Estimated by a model fitted to DFT

compound & symmetry & case & theory & remark & result \\
\hline
ordered crystalline IGZO & - & vanadium interstitial migration, q=+1 & ML-estimated r2SCAN & - & migration barrier 0.96 eV \\
monoclinic HfO2 & P21/c & N on O's site next to interstitial Ni & surrogate HSE06 & shallow levels aren't counted & trap level Et − Ev (3+/2+) 1 eV \\
wurtzite aluminum nitride & P63mc & iron-vacancy pair (Fe_Al–V_Al) & ML-estimated HSE06 & - & pairing energy for (Fe_Al-V_Al)^× formed from Fe_Al^× + V_Al^× (isolated defects minus complex) 0.27 eV \\
CuAu-I ordered As2GaIn & - & aluminum-aluminum pair (Al_Ga–Al_In), an ordered alloy & estimated HSE06 & - & pairing energy for (Al_Ga-Al_In)^× formed from Al_Ga^× + Al_In^× (isolated defects minus complex) -0.02 eV \\
Ti & P63/mmc & Ca migration by the vacancy mechanism, hcp, on Ti's site, paired with a vacancy of Ti & ML-predicted r2SCAN & - & migration barrier 1.05 eV \\
HZO & Pc & strontium-titanium pair (Sr_Zr–Ti_Hf), an ordered alloy & estimated HSE06 & shallow levels aren't counted & trap level Et − Ev (1+/0) 0.64 eV \\
zircon-type hafnium orthosilicate & - & gallium-titanium pair (Ga_Hf–Ti_Si) & surrogate HSE06 & - & pairing energy for (Ga_Hf-Ti_Si)^• formed from Ga_Hf^• + Ti_Si^× (isolated defects minus complex) 0.61 eV \\
diamond cubic silicon & - & fluorine-silicon pair (F_i–Si_i) & estimated HSE06 & - & pairing energy for (F_i-Si_i)^• formed from F_i^• + Si_i^× (isolated defects minus complex) 1.98 eV \\
alpha-quartz SiO2 & P3221 & As on Si's site next to interstitial Li & ML-estimated HSE06 & - & pairing energy for (As_Si-Li_i)^•• formed from As_Si^• + Li_i^• (isolated defects minus complex) -1.31 eV \\
c-boron nitride & - & lithium-titanium pair (Li_B–Ti_B) & ML-estimated HSE06 & shallow levels aren't counted & trap depth Ec − Et (0/1-) 4.61 eV \\
wurtzite zinc(II) oxide & P63mc & silver-copper pair (Ag_Zn–Cu_Zn) & ML-predicted HSE06 & - & pairing energy for (Ag_Zn-Cu_Zn)^• formed from Ag_Zn^• + Cu_Zn^× (isolated defects minus complex) 0.25 eV \\
monoclinic zirconium dioxide & P21/c & nitrogen-vacancy pair (N_O–V_Zr) & ML-HSE06 & - & pairing energy for (N_O-V_Zr)^• formed from N_O^• + V_Zr^× (isolated defects minus complex) 4.98 eV \\
diamond-cubic germanium & - & carbon-tellurium pair (C_Ge–Te_Ge) & estimated HSE06 & - & pairing energy for EF at the CBM (isolated defects minus complex) 0.42 eV \\
β-gallium(III) oxide & - & chlorine-nitrogen pair (Cl_O–N_i) & estimated HSE06 & - & pairing energy for neutral defects (isolated defects minus complex) 1.87 eV \\
3C-silicon carbide & - & antimony-copper pair (Sb_C–Cu_i) & estimated HSE06 & - & pairing energy for (Sb_C-Cu_i)^× formed from Sb_C^• + Cu_i′ (isolated defects minus complex) 0.76 eV \\
α-aluminum oxide & R-3c & beryllium-hydrogen pair (Be_Al–H_i) & surrogate HSE06 & shallow levels aren't counted & donor ionization energy (1+/0) 7.48 eV \\